Mg6ZrSi2O12 (Pbca) was studied in ML-r2SCAN, where its total (electronic + ionic) dielectric constant equals 10.6.
Within ML-r2SCAN, Li2Ca2IrS2F6 (P3m1) is found to have a total (electronic + ionic) dielectric constant of 10.9.
Within ML-r2SCAN, SrYAgS3 (Cmcm) is found to have a total (electronic + ionic) dielectric constant of 16.8.
KInOS (I2_12_12_1) was studied in ML-r2SCAN, where its total (electronic + ionic) dielectric constant equals 8.3.
Ga3AsO3 (Cm) was studied in ML-r2SCAN, where its total (electronic + ionic) dielectric constant equals 11.8.
Mg2Bi2Se5 (P-3m1) was studied in ML-r²SCAN and r²SCAN+rVV10, where its total (electronic + ionic) dielectric constant equals 37.2.
SrMg14MnO16 (Pmmm) was studied in ML-r²SCAN+U and HSE06, where its total (electronic + ionic) dielectric constant equals 15.6.
Within ML-HSE06, Lu2Si2Bi2Ru2O15 (R-3) is found to have a total (electronic + ionic) dielectric constant of 32.2.
Within ML-r²SCAN+U, PdGe7V8O32 (Fmm2) is found to have a total (electronic + ionic) dielectric constant of 31.9.
Within ML-r²SCAN and r²SCAN+rVV10, Ca3Zr2InS4Cl9 (P4/nmm) is found to have a total (electronic + ionic) dielectric constant of 9.7.
Within ML-r²SCAN+U and HSE06, LiMnAlO3 (P-6) is found to have a total (electronic + ionic) dielectric constant of 8.5.
MgSe (Pmma) was studied in ML-r²SCAN and r²SCAN+rVV10, where its total (electronic + ionic) dielectric constant equals 6.9.